Properties predicted by machine learning.

Y6Pu2InBr15 (space group P-1, triclinic)
functional: ML-r²SCAN+rVV10
CBM effective mass: 20.7 m_e

RbGaCo9Te2 (space group Fmmm, orthorhombic)
functional: ML-r²SCAN+rVV10
formation enthalpy: -0.02 eV atom⁻¹

a-Nb0.81Si0.19
functional: ML-r²SCAN+rVV10
remark: a learned potential made the glass
elastic modulus (E): 146 GPa

melt-quenched amorphous Ti0.33Si0.28Nb0.28Al0.11O2.085
functional: ML-r²SCAN with HSE06's shift
remark: a learned potential made the glass; this method failed a lab check
estimated Tauc gap: 4.33 eV

ML molybdenum disulfide on a thallium (0001) electrode
functional: ML-r²SCAN+rVV10
ideal work of separation (unrelaxed): 0.50 J m⁻²

KGdYCl4 (space group P1, triclinic)
functional: ML-HSE06
estimated energy gap: 1.16 eV

La2AsSe (space group P63/mmc), Se migration by the vacancy mechanism, path: the easiest
functional: ML-r²SCAN on a learned potential's paths
activation energy for migration: 2.48 eV

GeSbS2Br (space group C2/m, monoclinic)
functional: ML-r²SCAN+rVV10
effective mass of a hole (m*_h): 0.74 m_e

amorphous Al52Ta42Te6 oxide
functional: ML-r2SCAN
remark: a learned potential made the glass
estimated band gap including tail states: 3.63 eV

SrSnSb (space group P4/nmm, tetragonal)
functional: ML-r²SCAN+rVV10
formation enthalpy: -0.73 eV atom⁻¹

melt-quenched amorphous Al0.58Zr0.35La0.07O1.675
functional: ML-r²SCAN+rVV10
remark: a learned potential made the glass
elastic modulus (E): 137 GPa

NaZnP (space group C2/m), (110) surface
functional: ML-r2SCAN
ionisation energy: 3.44 eV

Al0.875Ga0.125P0.8125Sb0.1875/GaPSb (Sb content 6.25%) heterojunction, coherently strained to (001)-oriented GaP
functional: ML-HSE06 + spin-orbit coupling
remark: this method failed a lab check
valence-band offset (Al0.875Ga0.125P0.8125Sb0.1875 minus GaP0.9375Sb0.0625): -0.03 eV

tantalum diboride (10-11) on gallium antimonide (111)B, coincidence cell 2
functional: ML-r²SCAN+rVV10
remark: this method failed a lab check
work per unit area to separate the interface into two free surfaces: 1.49 J m⁻²

Na2CaNpO4 (space group P2/m, monoclinic)
functional: ML-HSE06 with spin-orbit coupling where it matters, over all directions
CBM effective mass: 4.0 m_e

amorphous Al68Co20La12 oxide
functional: ML-r²SCAN with HSE06's shift
remark: a learned potential made the glass; this method failed a lab check
estimated Tauc gap: 4.58 eV

Ta4AlC3 (0001) on titanium nitride (100)
functional: ML-r²SCAN+rVV10
remark: this method failed a lab check
work per unit area to separate the interface into two free surfaces: 2.66 J m⁻²

Mg2SiIrPd2 (space group R-3m, rhombohedral)
functional: ML-r2SCAN
rigidity modulus: 60 GPa

MgAuIn5 (space group Pnma, orthorhombic)
functional: ML-r2SCAN
estimated energy gap: 0.00 eV

AlAsSb (Sb content 18.75%)/Si0.75Ge0.15625Sn0.09375 heterojunction, coherently strained to (001)-oriented Si
functional: ML-HSE06 + spin-orbit coupling
remark: this method failed a lab check
conduction-band offset (Si0.75Ge0.15625Sn0.09375 minus AlAs0.8125Sb0.1875): -0.03 eV

Ba5Mo2N7 (space group P-1)
functional: ML-r2SCAN
effective mass of a hole (m*_h): 8.5 m_e

melt-quenched amorphous Al0.46Hf0.38Y0.16O1.69
functional: ML-r2SCAN
remark: a learned potential made the glass
static k value: 14.4

Sn5Br8Cl2 (space group P4/n, tetragonal), absolute temperature 300 K
functional: ML-r²SCAN+rVV10
isotope-pure lattice thermal conductivity (LTC): 0.48 W m-1 K-1

GaAsSb (Sb content 37.5%)/InAlAs (In content 87.5%) heterojunction, coherently strained to (001)-oriented GaAs
functional: ML-HSE06 + spin-orbit coupling
remark: this method failed a lab check
valence-band offset (GaAs0.625Sb0.375 minus In0.875Al0.125As): 0.30 eV

BiInCo2S6 (space group C2/c, monoclinic)
functional: ML-r2SCAN
CBM effective mass: 1.44 m_e

Sc5Sb10Te21Se6 (space group C2/m, monoclinic)
functional: ML-r²SCAN+rVV10
formation enthalpy: -0.56 eV atom⁻¹

SrHf0.5Sn0.5O3/potassium niobate heterojunction, coherently strained to (001)-oriented La0.5Y0.5ScO3
functional: an ML model of a dielectric-dependent hybrid + spin-orbit coupling
remark: this method failed a lab check
valence-band offset (SrHf0.5Sn0.5O3 minus KNbO3): -0.70 eV

lanthanum monosulfide (100) on Nb2AlC (0001)
functional: ML-r²SCAN+rVV10
remark: this method failed a lab check
work per unit area to separate the interface into two free surfaces: 2.08 J m⁻²

melt-quenched amorphous Zr0.17As0.13Se0.7
functional: ML-r²SCAN+rVV10
remark: a learned potential made the glass
elastic modulus (E): 21.8 GPa

Nb2Ga2AsP2 (space group P-3m1)
functional: ML-r²SCAN, quasi-harmonic to first order
r²SCAN orientation-averaged coefficient of linear thermal expansion at 300 K: 9.6 ppm/°C

titanium(II) telluride (space group P-6m2, hexagonal), (10-13)-oriented surface
functional: ML-r²SCAN+rVV10
specific surface energy: 1.11 J m⁻²

Sr7CaCr4N8O8 (space group P-1, triclinic)
functional: ML-r2SCAN
CBM effective mass: 4.3 m_e